These notes report only estimates from a machine-learned model of what the named methods would give, not calculations or measurements. Some random noise has been added.

The ML-HSE06 data give the attachment energy (one extra neutral interstitial joining a neutral cluster, positive if bound) for interstitial Li trapped by the vacancy-dopant cluster S3V in Ge as 1.63 eV.
For the interfacial segregation energy of the N_i defect in the interfacial region of Ir/SiGe(110) (remark: an idealized interface), ML-r2SCAN yields -1.76 eV.
Turning to Re on the Si sublattice paired with the Cr_Zr substitutional defect at nearest-neighbour distance in ZrSiO4 (I41/amd), the ML-HSE06 association energy (energy released on pairing, with all species neutral) amounts to about 2.4 eV.
Property: impurity-modified work of separation; system: the Ni(001)/β-NaFeO2-type LiGaO2(010) boundary decorated with N at a dose of 5.6e14 cm^-2 (remark: not checked against measurements); ML-r2SCAN value: about 0.8 J/m².
With exchange and correlation described by ML-r2SCAN+rVV10, the relaxed separation work for Pb(001) deposited over N at a coverage of 1.38 ML on RhSi(110) (FeSi structure) (remark: this method has passed no lab check, and failed one on pairs that react) is 0.53 J/m².
Q: What is the ML-HSE06 pairwise binding energy for H substituting for O immediately neighbouring As on the O sublattice in quartz-type GeO2 (remark: all defects neutral)? A: about 0.97 eV.
This section concerns the nearest-neighbour configuration of one Ti atom in an interstitial position and the Li interstitial in Ga2O3, whose neutral-pair binding energy (positive when the pair is more stable than its separate neutral parts) in ML-HSE06 is about -0.43 eV.
With the ML-r2SCAN functional, the best-site segregation energy for a substitutional Be atom at the interface between Nb4N5 and Si(001) (remark: an idealized interface) works out to -1.64 eV.
The ML-HSE06 number for the pairwise binding energy of the C_As substitutional defect immediately neighbouring Br on the As sublattice in zinc-blende GaAs (remark: all defects neutral) is 1.59 eV.
The short answer is that the ML-r2SCAN segregation energy (best interface site versus semiconductor bulk, negative values favour pile-up) for one Ga atom in place of a host Si atom at the interface between amorphous Y0.8Sr0.2O1.4 and Si(001) (remark: an idealized interface; a learned potential made the glass) is about -0.19 eV.
Within the ML-r2SCAN approximation, the interfacial work of separation for the W(110)/TaN-ended tungsten carbide-type TaN(10-11) stack with Ti at 12.2 atoms per nm² between the layers (remark: not checked against measurements) takes the value 4.1 J/m2.
For a system consisting of a defect pair in LaAlO3 (R-3c) with Ni occupying one Al site next to Se occupying one O site, the ML-HSE06 pair binding energy (neutral charge states, negative if unbound) is 1.3 eV.
Property: relaxed work of separation; system: TiN(001) on TiO2(100) (rutile structure) with an amount of H equivalent to 0.55 ML where the two meet (remark: not checked against measurements); ML-r2SCAN value: 0.1 J/m².
This section concerns the Ti interstitial with one F atom in an interstitial position as its nearest neighbour in 4H-SiC, whose association energy (energy released on pairing, with all species neutral) in ML-HSE06 is 2.59 eV.
The pair binding energy for the F_Se substitutional defect directly beside an added H atom on top of the layer in monolayer WSe2 (remark: all defects neutral), according to ML-HSE06, is 1.1 eV.
The short answer is that the ML-r2SCAN dopant segregation energy (positive if the dopant prefers the semiconductor interior to every interface site) for an extra Zn atom between lattice sites at the amorphous Ho2Si2O7/Si(001) interface (remark: an idealized interface; a learned potential made the glass) is about -3.3 eV.
